Estimated by a model fitted to DFT

{"compound": "alpha-quartz silicon(IV) oxide", "space_group": "No. 154", "system": "Zr(Si)-Ba(Si)", "method": "surrogate hybrid DFT (HSE06)", "remark": "shallow levels aren't counted", "ε(2+/+) − Ev [eV]": 0.52}
{"compound": "sinoite (disilicon dinitride oxide)", "system": "v(O)-Ta(Si)", "method": "ML-hybrid DFT (HSE06)", "association energy for p-type limit, EF = Ev (positive if bound) [eV]": -0.85}